Machine-learning estimates, not calculations

## rutile SnO2, 1NN complex of one Ca atom in place of a host Sn atom with Nb occupying one Sn site
ML-estimated HSE06 results
fixed-charge binding energy for Ca_Sn(-2) + Nb_Sn(+1) → Ca_Sn–Nb_Sn(-1): 1.37 eV

## monoclinic ZrO2 (P21/c), complex of In substituting for Zr and P replacing an O atom
ML-HSE06 results
binding energy (positive if they attract) (In_Zr(-1) + P_O(+5) → In_Zr–P_O(+4)): 1.78 eV

## cuprite Cu2O, Fe on Cu's site next to Zr on Cu's site
surrogate HSE06 results
binding energy (positive if they attract) (Fermi level at the conduction band's bottom): 0.36 eV

## 4H-SiC, Au on C's site next to interstitial H
estimated HSE06 results
neutral binding energy: 2.76 eV